Estimates, from a fitted model

Each compound, then its ML-estimated lattice constant [Å]
Mn0.19Al0.81Ni3 (Pm-3m, no. 221) is 3.591
Ce3Co2B2C2.1N0.9 (I4/mmm, no. 139) is 4.122
P4/mbm Na3NiCl7 is 8.46
F-43m PrCoBi is 6.86
R-3m Si2PdP is 5.739
I4/mmm ZnVGe is 3.778
Pm-3m TbCo3C is 3.980
Hf2.8Zr0.2N1.74 (R-3m, no. 166) is 3.698
Pm-3m CaSr8Mn4Os3O24 is 6.103
BaOs2Sn2 (I4/mmm, no. 139) is 4.746
GdCu3(SH)6Cl3 (P-3m1, no. 164) is 7.95
P4/mmm RbZn4Sb3 is 4.469
Ca4HAuO8 (I4/mmm, no. 139) is 7.19
Na3ScP2O8 (P-3, no. 147) is 7.75
P63/mmc Sc6Ba7Co2O19 is 5.923
TiAlNiRu (Fm-3m, no. 225) is 5.986